Surrogate-model predictions

We ran surrogate HSE06 on a K atom occupying a Hf lattice site adjacent to an interstitial vanadium atom in o-hafnium oxide (Pca2<sub>1</sub>) (remark: shallow levels aren't counted) and found that its ε(2−/3−) − E<sub>v</sub> is 4.76 eV.

We ran ML-estimated HSE06 on As interstitial in charge state +3 in SiC (3C) and found that its kinetic barrier to long-range diffusion is 3.5 eV.